# Estimates from a network trained on simulations for materials that may not exist

We ran ML-DFT (r2SCAN) on TiPdAs₂ (titanium palladium arsenide) (space group No. 123) and found that its volume-specific absorption cross-section σ_abs/V of a small sphere in H₂O (400–700 nm) is 14 μm²/μm³.

We ran ML-DFT (r2SCAN) on LaAlNi₂Ge₄ (lanthanum aluminum nickel germanide) (space group No. 38) and found that its volume-specific absorption cross-section σ_abs/V of a small sphere in H₂O (400–700 nm) is 14 μm²/μm³.

We ran ML-DFT (r2SCAN) on intermetallic LaIr₂Mg₄ (space group No. 136) and found that its volume-specific absorption cross-section σ_abs/V of a small sphere in H₂O (400–700 nm) is 16 μm²/μm³.

When intermetallic Cu₂AuPd (space group No. 123) is calculated with ML-DFT (r2SCAN), the volume-specific absorption cross-section σ_abs/V of a small sphere in H₂O (400–700 nm) is 21 μm²/μm³.

When MgS₅Sb (space group No. 123) is calculated with ML-DFT (r2SCAN), the volume-specific absorption cross-section σ_abs/V of a small sphere in H₂O (400–700 nm) is 16 μm²/μm³.

We ran ML-DFT (r2SCAN) on Pt4Cu4Au3 (space group P4/mmm) and found that its volume-specific absorption cross-section σ_abs/V of a small sphere in H₂O (400–700 nm) is 19 μm²/μm³.

We ran ML-DFT (r2SCAN) on Sc2Al3Fe3Pd3Au (space group Pnc2) and found that its volume-specific absorption cross-section σ_abs/V of a small sphere in H₂O (400–700 nm) is 17 μm²/μm³.

We ran ML-r²SCAN+rVV10 on Sc₄GeSe₂S (space group No. 74) and found that its volume-specific absorption cross-section σ_abs/V of a small sphere in H₂O (400–700 nm) is 17 μm²/μm³.

We ran ML-DFT (r2SCAN) on intermetallic Y₃AuAl₃Ru₂ (space group No. 189) and found that its volume-specific absorption cross-section σ_abs/V of a small sphere in H₂O (400–700 nm) is 15 μm²/μm³.

When KCe₂S₆ (potassium cerium sulfide) (space group No. 71) is calculated with ML-r²SCAN+rVV10, the volume-specific absorption cross-section σ_abs/V of a small sphere in H₂O (400–700 nm) is 5.6 μm²/μm³.

When intermetallic Y₄Rh₇In₆ (space group No. 229) is calculated with ML-DFT (r2SCAN), the volume-specific absorption cross-section σ_abs/V of a small sphere in H₂O (400–700 nm) is 18 μm²/μm³.

When intermetallic Ba₂Sr₅ (space group No. 166) is calculated with ML-DFT (r2SCAN), the volume-specific absorption cross-section σ_abs/V of a small sphere in H₂O (400–700 nm) is 63 μm²/μm³.